Approximate values from a learned model (not simulated directly)

Lu$_{3}$ScTa$_{3}$Ti$_{3}$O$_{15}$ (Pna2$_{1}$, orthorhombic) by ML-r2SCAN => m$_{h}$* 12 m_0
monoclinic Pd$_{5}$B$_{2}$(100) on cubic Ir(111) by ML-r²SCAN+rVV10 (remark: this method failed a lab check) => work of separation W$_{sep}$ 3.9 J/m²
(021) K$_{2}$(PF$_{6}$)F$_{2}$ surface (C2/m, monoclinic), from the bulk band edges by ML-HSE06 => ionization potential (IP) 9.9 eV
film of a-Al$_{0.9}$Ti$_{0.1}$O$_{1.55}$ on GaN by ML-r²SCAN with hybrid band edges (remark: a learned potential made the glass; this method failed a lab check) => conduction band discontinuity (barrier for electrons) 2.2 eV
Ru$_{2}$O$_{5}$ (C2/m, monoclinic) by ML-r2SCAN => heat of formation -1.0 eV/atom
TiSi gate electrode on a-HfSiO$_{4}$, interfacial oxygen 2 nm⁻² by ML-r2SCAN (remark: a learned potential made the glass; this method failed a lab check) => effective gate work function φ$_{m}$,eff 4.2 eV
Zr$_{10}$Al$_{6}$O (P4/m, tetragonal) by ML-PBEsol => B$_{0}$ 118 GPa
YAuF6 (Pna2_1, orthorhombic) by ML-HSE06 => predicted bandgap energy 4.6 eV